Estimates, from a fitted model

Columns: ML-estimated bandgap [electronvolts]; ML-estimated thermal conductivity k [W/(m K)]; ML-estimated volume per atom V₀ [Å³]; ML-estimated modulus of compression [GPa]; ML-estimated Debye temperature θ_D [kelvin]
K4Zn0.1Hg0.9As2 = 1.22 1.08 37.9 17 161
TlGdO2 = 2.75 1.64 17.53 80 239
Mo2NaBa3O9 = 3.13 1.80 14.73 80 342
NaLaTe4O10 (P4_2/nbc) = 3.87 1.04 16.77 39 255
SrCaAl4Se1.6O6.4 (Imm2) = 4.46 2.19 15.84 80 435
K3P0.4Nb1.6AsSe11 = 1.54 0.69 28.0 19 168
Bi1.9Se0.1O3 = 3.07 1.00 16.52 60 226
Al1.57La0.43O3 = 6.55 3.96 11.82 140 601
Mn2AgBBr2O3 = 3.92 1.46 19.52 36 200
Rb0.1Cs0.9PbI3 = 1.85 0.245 45.8 12 102
Ag3NaTe2 = 0.75 0.297 25.0 37 142
SnAgYbS4 = 1.65 1.08 22.8 63 219
Tl2Cu0.97Pb0.03O2 = 1.18 1.49 18.60 33 151
TeN = 1.50 5.2 19.72 24 190
Ga0.68In0.32As0.19Sb0.81 = 0.49 4.08 28.9 58 250
KSiAl3Te7 = 1.96 0.80 32.3 21 171
InTlP2S6 = 2.50 0.93 23.8 22 182
SnS0.18Se1.82 = 1.23 3.05 25.6 34 186
Al0.22In0.78As (P63mc) = 0.93 5.2 26.6 63 260
Co3Y0.04S3.96O12F (P63) = 3.98 2.17 12.69 52 400
Al2Se1.98S0.02O7 = 5.38 2.92 13.04 45 407
Si3Te4 = 1.67 2.03 31.0 18 155
Ag3Sm6Ba3AsSe15 = 1.63 0.63 26.6 53 214
GdSb0.95Na0.05O4 = 4.45 4.69 12.94 150 408
CoMn6O21Pb8 = 1.55 1.29 12.86 80 282
NBr = 3.26 2.03 28.0 7.5 117
Mn2MgP2 = 1.11 4.23 16.84 70 389
Cd0.09Hg0.91Te = 0.16 0.97 33.5 44 138
La1.2Ba2.7IrO7.35 = 1.13 1.65 15.89 110 311
Ba0.999La0.001PtS3 = 1.38 1.80 24.0 43 196
AgSbP2S6 = 1.99 1.00 22.0 26 218
LiPCuO4 = 3.29 3.80 10.32 73 519